Machine-learning estimates, not calculations

Q: What does surrogate DFT-HSE06 give for a pair made of substitutional Mg on the Zr site and substitutional Mn on the Zr site in m-ZrO₂?
A: The binding energy of the complex (Mg_Zr⁻² + Mn_Zr⁻¹ ⇌ (Mg_Zr–Mn_Zr)⁻³, positive means attraction) is -0.14 eV.

Task: estimate the ML-predicted DFT-HSE06 result for Na on Si's site next to Sn on Si's site in beta-Si3N4 (P63/m).
Answer: binding energy of the complex (Na_Si⁰ + Sn_Si⁰ ⇌ (Na_Si–Sn_Si)⁰, positive means attraction) 0.34 eV

Task: estimate the surrogate DFT-HSE06 result for Ta on Hf's site next to Ti on Hf's site in HfO2 (Pca21) (remark: shallow levels aren't counted).
Answer: (-1/-2) level relative to the valence band maximum 5.21 eV

Task: estimate the ML-DFT-HSE06 result for a pair made of substitutional B on the C site and substitutional Li on the C site in 3C-SiC.
Answer: binding energy of the complex (B_C⁻¹ + Li_C⁻¹ ⇌ (B_C–Li_C)⁻², positive means attraction) 0.03 eV

Q: What does ML-predicted DFT-HSE06 give for a pair made of substitutional As on the Si site and a Si-on-O antisite in quartz (SiO₂) (P3₂21)?
A: The binding energy of the complex (EF at the CBM, positive means attraction) is 0.8 eV.

Task: estimate the ML-estimated DFT-HSE06 result for a pair made of substitutional As on the O site and substitutional Mg on the In site in bixbyite In₂O₃ (remark: shallow levels aren't counted).
Answer: (+4/+2) level relative to the valence band maximum 1.58 eV

Task: estimate the ML-DFT-HSE06 result for a pair made of substitutional Nb on the Al site and substitutional P on the O site in θ-Al₂O₃ (remark: shallow levels aren't counted).
Answer: (+1/0) level relative to the valence band maximum 4.16 eV

Task: estimate the surrogate DFT-HSE06 result for a pair made of substitutional Y on the Ti site and interstitial Cu in anatase (TiO₂).
Answer: binding energy of the complex (neutral defects, positive means attraction) 2.81 eV